According to ML-r2SCAN and r2SCAN+rVV10, tetragonal Ba$_{4}$In$_{2}$Te$_{2}$Se$_{5}$ (P4/mbm, No. 127) has an optical dielectric constant of 6.3.

At the ML-DFT (r2SCAN) level, trigonal Cu$_{3}$Sc$_{2}$AlO$_{6}$ (P$\bar{3}$m1, No. 164) shows an optical dielectric constant of 5.4.

According to ML-DFT (r2SCAN), rhombohedral CaZr(SO$_{4}$)$_{3}$ (R3c, No. 161) has an optical dielectric constant of 2.5.

According to ML-DFT (r2SCAN), orthorhombic Sr$_{2}$HfTi$_{2}$CO$_{9}$ (Imm2, No. 44) has an optical dielectric constant of 4.7.

At the ML-r2SCAN0 level, orthorhombic CaDy$_{2}$O$_{4}$ (Pnma, No. 62) shows an optical dielectric constant of 3.6.

At the ML-DFT (r2SCAN) level, monoclinic BaSr$_{4}$Ca$_{3}$Si$_{4}$ (Cm, No. 8) shows an electronic dielectric permittivity ε$_{el}$ (r2SCAN meta-GGA) of 13.

According to ML-r2SCAN+U and HSE06, tetragonal CdV$_{2}$(Se$_{2}$O$_{7}$)$_{2}$ (P4$_{2}$/mnm, No. 136) has an optical dielectric constant of 3.7.

At the ML-r2SCANh level, monoclinic cesium lithium tungstate (Cc, No. 9) shows an optical dielectric constant of 2.5.

At the ML-hybrid DFT (HSE06) level, cubic Hf$_{3}$WN$_{6}$ (Ia$\bar{3}$, No. 206) shows an optical dielectric constant of 9.

According to ML-hybrid DFT (HSE06), monoclinic C$_{4}$H$_{6}$O$_{3}$S$_{2}$ (P2$_{1}$/c, No. 14) has an optical dielectric constant of 2.8.

According to ML-DFT (r2SCAN), PmSmMgSiO6 (P21) has an optical dielectric constant of 4.0.

According to ML-hybrid DFT (HSE06), trigonal Ba$_{8}$LaSb$_{2}$As$_{3}$O$_{5}$ (P3, No. 143) has an optical dielectric constant of 6.6.

At the ML-hybrid DFT (HSE06) level, rhombohedral MgSc$_{2}$ZrO$_{6}$ (R3, No. 146) shows an optical dielectric constant of 3.9.

According to ML-DFT (r2SCAN), cubic Bi$_{12}$ZrS$_{20}$ (I23, No. 197) has an optical dielectric constant of 10.

At the ML-HSE06, on the structure from r2SCAN level, tetragonal MgGaAlO$_{4}$ (P4$_{1}$22, No. 91) shows an optical dielectric constant of 3.1.

According to ML-hybrid DFT (HSE06), rhombohedral iron orthosilicate (R3m, No. 160) has an optical dielectric constant of 3.8.